Learned estimates of DFT results for real and hypothetical materials

| crystal | space group | functional | result |
|---|---|---|---|
| Sn4STeSe2 | P2/m, #10 | ML-r2SCAN+rVV10 | average interband dielectric loss factor ε″ over the 800–2500 nm band 23.5 |
| Ta2Ti4Cu10Sn14Mo | P-31m | ML-r²SCAN | CIE 1976 lightness 79.9 |
| CsGdCdS3 | Cmcm, #63 | ML-r2SCAN+rVV10 | predicted volume deformation potential of the minimum direct band gap -0.48 eV |
| CaGaTiN3 | Cc | ML-r²SCAN | predicted volume deformation potential of the minimum direct band gap -0.81 eV |